Estimated by a model fitted to DFT

According to estimated r2SCAN+rVV10, ScPd3(100) [Pm-3m] with a MgAg(111) [Pm-3m] overlayer has a work of separation of 2.9 J/m².

At the estimated r2SCAN+rVV10 level, Si(110) [Fd-3m] with a SrN2O6(110) [Pa-3] overlayer shows a work of separation of 1.1 J/m².

At the estimated r2SCAN+rVV10 level, P21 HfZrO4(001) [ferroelectric hafnia (100)] on Cmcm CaSO4(010) shows a work of separation of 0.7 J/m².

At the estimated r2SCAN+rVV10 level, the interface between Al(111) and baddeleyite-structured HfO2(001) (remark: this method failed a lab check: a work of adhesion's change between two substrates) shows a work of separation of 1.3 J/m².